Learned estimates of DFT results for materials that may not exist (not calculations):

We ran ML-r2SCAN+U on Co2Ta2O7 (C2/m) (at 300 K) and found that its isotope-pure lattice thermal conductivity (LTC) is 2.16 W/mK.

We ran ML-r2SCAN+D3 on amorphous As43Sb21S26Se10 (remark: a learned potential made the glass) and found that its energy of formation is -0.01 eV atom⁻¹.